Surrogate-model predictions

{"formula": "HfSiS(001) on top of ZrIr3(110)", "xc": "ML-r2SCAN+rVV10", "work of separation [J/m²]": 2.14}
{"formula": "tantalum arsenide (001) on top of hafnium silicate (101)", "xc": "ML-r2SCAN+rVV10", "remark": "this method failed a lab check: work of separation", "work of separation [J/m²]": 1.77}
{"formula": "CoPt(101) on top of rhombohedral alumina(01-12)", "xc": "ML-r2SCAN+rVV10", "remark": "this method failed a lab check: work of separation", "work of separation [J/m²]": 1.82}
{"formula": "lanthanum oxyorthosilicate (100) on top of sodium fluoride (100)", "xc": "ML-r2SCAN+rVV10", "work of separation [J/m²]": 0.74}
{"formula": "copper germanide (001) on top of titanium diboride (0001)", "xc": "ML-r2SCAN+rVV10", "work of separation [J/m²]": 4.37}
{"formula": "CuAu(001) on top of hexagonal gallium nitride (0001)A", "xc": "ML-r2SCAN+rVV10", "remark": "this method failed a lab check: work of separation", "work of separation [J/m²]": 2.78}
{"formula": "MnGa(001) on top of platinum(111)", "xc": "ML-r2SCAN+rVV10", "work of separation [J/m²]": 5.2}
{"formula": "CuBSe2(101) on top of hafnium trisulfide (001)", "xc": "ML-r2SCAN+rVV10", "work of separation [J/m²]": 0.47}